# Estimates from a network trained on simulations for possibly hypothetical materials (not first-principles results)

[ML-DFT (r2SCAN)] Ti2InN (space group P63/mmc): elastic constant C44 = 99 GPa
[ML-DFT (r2SCAN)] tetragonal AuIr4 (space group I4/m): elastic constant C44 = 181 GPa
[ML-DFT (r2SCAN)] Mn2Cr3Ir (space group P63/mmc): elastic constant C44 = 74 GPa
[ML-DFT (r2SCAN)] trigonal AlRh6La2 (space group P-3m1): elastic constant C44 = 38 GPa
[ML-DFT (r2SCAN)] rhombohedral BiTbSr3O6 (space group R-3c): elastic constant C44 = 51 GPa
[ML-DFT (r2SCAN)] orthorhombic ordered Ba1.5Ca0.5Si (space group Ibam): elastic constant C44 = 12 GPa
[ML-DFT (r2SCAN)] orthorhombic Sn2Ga9In2Al3 (space group Amm2): elastic constant C44 = 15 GPa
[ML-DFT (r2SCAN)] orthorhombic Co6Hf5Mg (space group Immm): elastic constant C44 = 83 GPa
[ML-DFT (r2SCAN)] orthorhombic Tm3Co4Si9Ni (space group P21212): elastic constant C44 = 95 GPa
[ML-DFT (r2SCAN)] hexagonal NaCs2C6N9 (space group P63/m): elastic constant C44 = 6 GPa
[ML-DFT (r2SCAN)] tetragonal PbCo4Th (space group I-4m2): elastic constant C44 = 27 GPa
[ML-DFT (r2SCAN)] IrInAl4 (space group I41/amd): elastic constant C44 = 49 GPa
[ML-DFT (r2SCAN)] tetragonal GeBe12 (space group I4/mmm): elastic constant C44 = 94 GPa
[ML-DFT (r2SCAN)] orthorhombic Sc6In4Ag6B12Mo9 (space group Pnma): elastic constant C44 = 78 GPa
[ML-DFT (r2SCAN)] monoclinic AgCu2Al8 (space group C2/m): elastic constant C44 = 49 GPa
[ML-DFT (r2SCAN)] hexagonal Al2PdMg3Y3 (space group P-62m): elastic constant C44 = 57 GPa
[ML-DFT (r2SCAN)] trigonal MgSc2Sb3 (space group P-3m1): elastic constant C44 = 25 GPa
[ML-DFT (r2SCAN)] hexagonal CoTmAs (space group P-62m): elastic constant C44 = 87 GPa
[ML-DFT (r2SCAN)] orthorhombic Zn3AuCa2 (space group Pmm2): elastic constant C44 = 24 GPa
[ML-DFT (r2SCAN)] trigonal Ni4Sr4As3P (space group P-3m1): elastic constant C44 = 37 GPa
[ML-DFT (r2SCAN)] tetragonal GaPtRh2 (space group P4/mmm): elastic constant C44 = 127 GPa
[ML-DFT (r2SCAN)] hexagonal ordered Ba0.5Sr0.5Al2 (space group P63/mmc): elastic constant C44 = 31 GPa
[ML-DFT (r2SCAN)] trigonal AuOs3IrTaHf (space group P-3): elastic constant C44 = 130 GPa
[ML-DFT (r2SCAN)] orthorhombic Al5Ir6Hf (space group Immm): elastic constant C44 = 126 GPa
[ML-DFT (r2SCAN)] Ti4CrAl3 (space group P4/mmm): elastic constant C44 = 98 GPa
[ML-DFT (r2SCAN)] AuCu3-type Ga3Ho: elastic constant C44 = 43 GPa
[ML-DFT (r2SCAN)] Mn5Sb2Te5Se8 (space group F-43m): elastic constant C44 = 14 GPa
[ML-DFT (r2SCAN)] Zr3PdGa3Ge2 (space group P-62m): elastic constant C44 = 66 GPa
[ML-DFT (r2SCAN)] PdCoAl (space group Cmcm): elastic constant C44 = 93 GPa
[ML-DFT (r2SCAN)] monoclinic NbHfY2N4 (space group P2/m): elastic constant C44 = 172 GPa
[ML-DFT (r2SCAN)] monoclinic CaSe2O5 (space group P21/c): elastic constant C44 = 18 GPa
[ML-r2SCAN+U] triclinic Ni3GaMgLi2K2F15 (space group P-1): elastic constant C44 = 33 GPa